β-AlIn0.25Ga0.75O3/β-Al1.25In0.5Ga0.25O3 heterojunction on β-Al0.75In0.25GaO3(001) | an ML model of a dielectric-dependent hybrid+SOC (remark: this method failed a lab check) | conduction band offset (β-Al1.25In0.5Ga0.25O3 relative to β-AlIn0.25Ga0.75O3): -0.10 eV
LaInO3/KNbO3 heterojunction on SrTiO3(001) | an ML model of a dielectric-dependent hybrid+SOC (remark: this method failed a lab check) | conduction band offset (KNbO3 relative to LaInO3): -2.33 eV
β-Al0.75In0.25GaO3/β-Al0.75Ga1.25O3 heterojunction on β-Al0.5Ga1.5O3(−201) | an ML model of a dielectric-dependent hybrid+SOC (remark: this method failed a lab check) | conduction band offset (β-Al0.75Ga1.25O3 relative to β-Al0.75In0.25GaO3): 0.09 eV
PbHf0.5Ge0.5O3/AgNbO3 heterojunction on BaSn0.25Ti0.75O3(001) | an ML model of a dielectric-dependent hybrid+SOC (remark: this method failed a lab check) | conduction band offset (AgNbO3 relative to PbHf0.5Ge0.5O3): -0.95 eV
NaNb0.25Sb0.75O3/CaHfO3 heterojunction on PbHf0.75Ti0.25O3(001) | an ML model of a dielectric-dependent hybrid+SOC (remark: this method failed a lab check) | conduction band offset (CaHfO3 relative to NaNb0.25Sb0.75O3): 3.21 eV
SrZr0.75Ge0.25O3/BaTiO3 heterojunction on LaScO3(001) | an ML model of a dielectric-dependent hybrid+SOC (remark: this method failed a lab check) | conduction band offset (BaTiO3 relative to SrZr0.75Ge0.25O3): -2.17 eV
K0.5Ag0.5NbO3/LaAl0.5Sc0.5O3 heterojunction on KTaO3(001) | an ML model of a dielectric-dependent hybrid+SOC (remark: this method failed a lab check) | conduction band offset (LaAl0.5Sc0.5O3 relative to K0.5Ag0.5NbO3): 3.21 eV
KTa0.25Sb0.75O3/KTaO3 heterojunction on CaSnO3(001) | an ML model of a dielectric-dependent hybrid+SOC (remark: this method failed a lab check) | conduction band offset (KTaO3 relative to KTa0.25Sb0.75O3): 0.88 eV
β-AlGaO3/β-Al1.5Ga0.5O3 heterojunction on β-AlGaO3(010) | an ML model of a dielectric-dependent hybrid+SOC (remark: this method failed a lab check) | conduction band offset (β-Al1.5Ga0.5O3 relative to β-AlGaO3): 0.41 eV
β-Ga2O3/β-Al1.5In0.5O3 heterojunction on β-Al0.5Ga1.5O3(−201) | an ML model of a dielectric-dependent hybrid+SOC (remark: this method failed a lab check) | conduction band offset (β-Al1.5In0.5O3 relative to β-Ga2O3): 0.96 eV
β-Al0.75In0.5Ga0.75O3/β-Al1.5Ga0.5O3 heterojunction on β-Ga2O3(001) | an ML model of a dielectric-dependent hybrid+SOC (remark: this method failed a lab check) | conduction band offset (β-Al1.5Ga0.5O3 relative to β-Al0.75In0.5Ga0.75O3): 1.20 eV
SrTiO3/CaHf0.25Sn0.75O3 heterojunction on KTaO3(001) | an ML model of a dielectric-dependent hybrid+SOC (remark: this method failed a lab check) | conduction band offset (CaHf0.25Sn0.75O3 relative to SrTiO3): 1.19 eV
β-Al1.5Ga0.5O3/β-Al0.75Ga1.25O3 on β-In0.25Ga1.75O3(010) | an ML model of a dielectric-dependent hybrid+SOC (remark: this method failed a lab check) | conduction band offset (β-Al0.75Ga1.25O3 relative to β-Al1.5Ga0.5O3): -0.67 eV
PbTiO3/K0.5Ag0.5Ta0.75Sb0.25O3 heterojunction on AgNbO3(001) | an ML model of a dielectric-dependent hybrid+SOC (remark: this method failed a lab check) | conduction band offset (K0.5Ag0.5Ta0.75Sb0.25O3 relative to PbTiO3): 0.34 eV
β-Ga2O3/β-Al1.25In0.5Ga0.25O3 heterojunction on β-Al0.5In0.25Ga1.25O3(001) | an ML model of a dielectric-dependent hybrid+SOC (remark: this method failed a lab check) | conduction band offset (β-Al1.25In0.5Ga0.25O3 relative to β-Ga2O3): 0.48 eV
PbTiO3/LaGaO3 on PbSn0.75Ti0.25O3(001) | an ML model of a dielectric-dependent hybrid+SOC (remark: this method failed a lab check) | conduction band offset (LaGaO3 relative to PbTiO3): 1.93 eV
Ba0.5Pb0.5TiO3/SrZrO3 on SrTiO3(001) | an ML model of a dielectric-dependent hybrid+SOC (remark: this method failed a lab check) | conduction band offset (SrZrO3 relative to Ba0.5Pb0.5TiO3): 1.94 eV
β-Al0.75Ga1.25O3/β-Al1.5In0.25Ga0.25O3 heterojunction on β-AlGaO3(−201) | an ML model of a dielectric-dependent hybrid+SOC (remark: this method failed a lab check) | conduction band offset (β-Al1.5In0.25Ga0.25O3 relative to β-Al0.75Ga1.25O3): 0.38 eV
PbHfO3/BaSnO3 heterojunction on La0.5Y0.5LuO3(001) | an ML model of a dielectric-dependent hybrid+SOC (remark: this method failed a lab check) | conduction band offset (BaSnO3 relative to PbHfO3): -1.48 eV
Ba0.5Ca0.5Zr0.75Sn0.25O3/BaZr0.5Sn0.5O3 heterojunction on PrScO3(001) | an ML model of a dielectric-dependent hybrid+SOC (remark: this method failed a lab check) | conduction band offset (BaZr0.5Sn0.5O3 relative to Ba0.5Ca0.5Zr0.75Sn0.25O3): 0.73 eV
β-In0.25Ga1.75O3/β-Al0.5In0.5GaO3 on β-Al0.5In0.25Ga1.25O3(−201) | an ML model of a dielectric-dependent hybrid+SOC (remark: this method failed a lab check) | conduction band offset (β-Al0.5In0.5GaO3 relative to β-In0.25Ga1.75O3): 0.17 eV
YAl0.25In0.75O3/KTaO3 on NdScO3(001) | an ML model of a dielectric-dependent hybrid+SOC (remark: this method failed a lab check) | conduction band offset (KTaO3 relative to YAl0.25In0.75O3): -1.54 eV
β-Al0.75Ga1.25O3/β-Al0.75In0.25GaO3 on β-Al0.5Ga1.5O3(001) | an ML model of a dielectric-dependent hybrid+SOC (remark: this method failed a lab check) | conduction band offset (β-Al0.75In0.25GaO3 relative to β-Al0.75Ga1.25O3): -0.24 eV
β-Al0.5In0.5GaO3/β-Al0.25In0.25Ga1.5O3 on β-Ga2O3(−201) | an ML model of a dielectric-dependent hybrid+SOC (remark: this method failed a lab check) | conduction band offset (β-Al0.25In0.25Ga1.5O3 relative to β-Al0.5In0.5GaO3): 0.01 eV
β-Al1.25In0.25Ga0.5O3/β-Al0.75In0.25GaO3 on β-Al1.5In0.5O3(001) | an ML model of a dielectric-dependent hybrid+SOC (remark: this method failed a lab check) | conduction band offset (β-Al0.75In0.25GaO3 relative to β-Al1.25In0.25Ga0.5O3): -0.21 eV
BaZrO3/Sr0.5Pb0.5Hf0.5Ti0.5O3 heterojunction on BaSn0.5Ge0.5O3(001) | an ML model of a dielectric-dependent hybrid+SOC (remark: this method failed a lab check) | conduction band offset (Sr0.5Pb0.5Hf0.5Ti0.5O3 relative to BaZrO3): -0.47 eV
β-Al1.25In0.25Ga0.5O3/β-Al0.75Ga1.25O3 heterojunction on β-Ga2O3(001) | an ML model of a dielectric-dependent hybrid+SOC (remark: this method failed a lab check) | conduction band offset (β-Al0.75Ga1.25O3 relative to β-Al1.25In0.25Ga0.5O3): -0.03 eV
KNbO3/Sr0.5Pb0.5ZrO3 heterojunction on Sr0.5Pb0.5Sn0.75Ti0.25O3(001) | an ML model of a dielectric-dependent hybrid+SOC (remark: this method failed a lab check) | conduction band offset (Sr0.5Pb0.5ZrO3 relative to KNbO3): 2.12 eV
BiInSe3/NaTaO3 on LaAlO3(001) | an ML model of a dielectric-dependent hybrid+SOC (remark: this method failed a lab check) | conduction band offset (NaTaO3 relative to BiInSe3): 0.75 eV
KTaO3/PbSnO3 on SrSnO3(001) | an ML model of a dielectric-dependent hybrid+SOC (remark: this method failed a lab check) | conduction band offset (PbSnO3 relative to KTaO3): -0.04 eV
KTaO3/SrSnO3 heterojunction on AgTa0.25Nb0.75O3(001) | an ML model of a dielectric-dependent hybrid+SOC (remark: this method failed a lab check) | conduction band offset (SrSnO3 relative to KTaO3): 0.40 eV
PbZr0.75Ti0.25O3/Sr0.5Pb0.5Hf0.75Ti0.25O3 on LaYO3(001) | an ML model of a dielectric-dependent hybrid+SOC (remark: this method failed a lab check) | conduction band offset (Sr0.5Pb0.5Hf0.75Ti0.25O3 relative to PbZr0.75Ti0.25O3): 0.27 eV